Surrogate-model predictions

When Fm-3m Au(110) on top of Fm-3m PrH2(111) is calculated with ML-r²SCAN+rVV10, the work of separation (WoS) is 2.12 J/m^2.

When P63/mmc PdTe(10-11) on top of Pnma PdGe(111) is calculated with ML-r²SCAN+rVV10, the work of separation (WoS) is 1.8 J/m^2.